These notes report only estimates from a machine-learned model of what the named methods would give, not calculations or measurements. Some random noise has been added.

Going by surrogate r2SCAN, the interfacial work of separation for an overlayer of Ta(110) on AlF3(10-10) (rhombohedral trifluoride structure) with H at 10.0 atoms per nm² at the buried interface (remark: not checked against measurements) should be 0.6 J/m².
Evaluating the film-substrate work of separation (including relaxation, with the impurity remaining on the surface where it is more stable) for La(111) deposited over S at an areal density of 11.7 nm^-2 on rock salt-type HfC(001) (remark: not checked against measurements) with surrogate r2SCAN gives 0.0 J/m².
Note on VB(111) (CrB structure) covered first with 2.9 atoms/nm² of Cl and then with Re(0001) (remark: not checked against measurements): interfacial work of separation (both surfaces relaxed, impurity retained by the one that binds it more strongly) with surrogate r2SCAN is 2.1 J/m2.
If you need the interfacial work of separation for the Au(111)/B-ended aluminium diboride-type NbB2(0001) junction incorporating 1.2e15 Ti atoms per square centimetre (remark: not checked against measurements), surrogate r2SCAN gives about 3.6 J/m².
We report the surrogate r2SCAN film-substrate work of separation (including relaxation, with the impurity remaining on the surface where it is more stable) for spinel-type ZnAl2O4(001) covered first with 9.2e14 atoms/cm² of N and then with Ir(111) (remark: not checked against measurements) as about 0.12 J/m2.
If surrogate r2SCAN+rVV10 is used for a film of Sn(100) on C49-type HfSi2(111) with 3.5e14 atoms/cm² of O at the interface (remark: this method has passed no lab check, and failed one on pairs that react), the resulting separation energy per unit area (after relaxation, impurity kept on the side that minimizes the energy) is 0.65 J/m2.
Q: What is the surrogate r2SCAN relaxed separation work for δ-MoN-type MoN(10-10) covered first with Si at 12.4 atoms per nm² and then with Ta(110) (remark: not checked against measurements)? A: 2.0 J/m2.
For reference, the surrogate r2SCAN relaxed interfacial work of separation for NiAl(110) on TaN(11-20) (ε-TaN structure) with 1.1e15 H atoms per square centimetre between them (remark: not checked against measurements) is 0.3 J/m2.
As for an interface holding F at 4.9 atoms per nm² between CuAu(101) and rock salt-type TaN(110) (remark: this method has passed no lab check, and failed one on pairs that react), the interfacial work of separation with surrogate r2SCAN+rVV10 comes out at about 0.56 J/m2.
Question: For the Sn(100)/β-gallia-type Al2O3(100) interface after the addition of 9.2 F atoms per square nanometre (remark: this method failed a lab check: a work of adhesion's change between two substrates), what is the relaxed adhesion energy (work per area to split the interface, minimized over which surface keeps the impurity) in surrogate r2SCAN+rVV10? Answer: 0.7 J/m2.
With exchange and correlation described by surrogate r2SCAN, the separation energy per unit area (after relaxation, impurity kept on the side that minimizes the energy) for Ag(001)/ZnO(10-10) (wurtzite structure) with Cl at a dose of 3.0e14 cm^-2 between film and substrate (remark: not checked against measurements) is 0.4 J/m2.
Surrogate r2SCAN+rVV10 predicts the relaxed work of separation (impurity left on the energetically preferred surface) for rock salt-type TiC(001) coated with Ag(001), with 1.3e15 S atoms per square centimetre at the boundary (remark: this method has passed no lab check, and failed one on pairs that react) to be about 1.2 J/m2.
This section concerns TiB(210) (FeB structure) covered first with 1.0e15 atoms/cm² of C and then with TiN(001) (remark: not checked against measurements), whose separation energy per unit area (after relaxation, impurity kept on the side that minimizes the energy) in surrogate r2SCAN is about 0.28 J/m2.
With surrogate r2SCAN+rVV10, the relaxed interfacial work of separation for Al(111) deposited over an amount of S equivalent to 0.86 ML on TiSi-ended Ti5Si3(0001) (Mn5Si3 structure) (remark: this method has passed no lab check, and failed one on pairs that react) is 2.4 J/m².
[surrogate r2SCAN] The relaxed separation energy per unit area for a layer of AgMg(110) on a substrate of MoB(112) (α-MoB structure) with B impurities at 2.6e14 cm⁻² sandwiched between them (remark: not checked against measurements) is 2.3 J/m2.
